{"formula": "single-layer α-In₂Se₃ (tetrahedral In down) in contact with TiS₂", "xc": "ML-r²SCAN+rVV10 with HSE06 band edges", "remark": "this method failed a lab check", "electron Schottky barrier [eV]": 1.35}
{"formula": "single-layer SnSe₂ in contact with NiAl(110)", "xc": "ML-r²SCAN+rVV10 with HSE06 band edges", "remark": "this method failed a lab check", "electron Schottky barrier [eV]": 0.36}
{"formula": "single-layer MoSe₂ in contact with Hf(0001)", "xc": "ML-r²SCAN+rVV10 with HSE06 band edges", "remark": "this method failed a lab check", "electron Schottky barrier [eV]": 0.76}
{"formula": "single-layer ZrNCl in contact with Nb₂CS₂", "xc": "ML-r²SCAN+rVV10 with HSE06 band edges", "remark": "this method failed a lab check", "electron Schottky barrier [eV]": 1.11}